Estimated by a model fitted to DFT

magnesium oxide (MgO), Ga on the Mg site next to the Cr interstitial; ML-HSE06; binding energy (positive if they attract) (Fermi level at the valence band's top): -1.14 eV
sapphire (alumina), Se on the O site next to Ti on the Al site; surrogate HSE06 (remark: shallow levels aren't counted); transition level above valence band (+3/+2): 0.96 eV
cubic carbon (C) (space group Fd3̄m), substitutional B dopant next to the H interstitial; ML-predicted HSE06; binding energy (positive if they attract) (B_C(-1) + H_i(0) → B_C–H_i(-1)): -0.21 eV
4H-silicon carbide (space group P6₃mc), Au on the Si site next to Sn on the C site; ML-estimated HSE06 (remark: shallow levels aren't counted); transition level above valence band (+1/0): 0.71 eV
diamond cubic Si (space group Fd-3m), interstitial C next to interstitial K; ML-HSE06; binding energy (positive if they attract) (C_i(0) + K_i(+1) → C_i–K_i(+1)): 0.73 eV
rutile TiO2 (space group P42/mnm), Sb on Ti's site next to interstitial Li; ML-estimated HSE06; binding energy (positive if they attract) (Fermi level at mid-gap): -0.06 eV
zinc-blende SiGe (space group F-43m), S on Si's site next to Sc on Ge's site, an ordered alloy; estimated HSE06; binding energy (positive if they attract) (Fermi level at the conduction band's bottom): 0.85 eV
gallium nitride (GaN), vacancy on the N sublattice next to a vacancy on the N sublattice; ML-estimated HSE06 (remark: shallow levels aren't counted); transition level above valence band (+4/+2): 0.1 eV
quartz (silica) (space group P3₂21), Sc on the Si site next to the vanadium interstitial; ML-predicted HSE06; binding energy (positive if they attract) (between neutral defects): 5.7 eV
h-boron nitride (space group P6₃/mmc), B antisite on the N site next to Sb on the B site; estimated HSE06; binding energy (positive if they attract) (B_N(0) + Sb_B(0) → B_N–Sb_B(0)): 3.94 eV
β-silicon nitride, Be on the Si site next to P on the Si site; ML-predicted HSE06 (remark: shallow levels aren't counted); transition level above valence band (0/-1): 0.9 eV
baddeleyite-type hafnium oxide, Ag on the Hf site next to the vanadium interstitial; estimated HSE06 (remark: shallow levels aren't counted); transition level above valence band (0/-1): 3.41 eV
monoclinic zirconia, Al on the Zr site next to B on the Zr site; surrogate HSE06; binding energy (positive if they attract) (Al_Zr(+1) + B_Zr(+1) → Al_Zr–B_Zr(+2)): 1.56 eV
argutite (germanium dioxide), Te on the O site next to Ti on the Ge site; ML-estimated HSE06; binding energy (positive if they attract) (Te_O(+4) + Ti_Ge(0) → Te_O–Ti_Ge(+4)): 0.59 eV
monoclinic gallium oxide, Re on the Ga site next to the N interstitial; surrogate HSE06 (remark: shallow levels aren't counted); transition level below conduction band (+3/+2): 2.93 eV
zircon-type hafnium silicate, Fe on the Hf site next to Ti on the Hf site; estimated HSE06 (remark: shallow levels aren't counted); transition level above valence band (+2/+1): 0.16 eV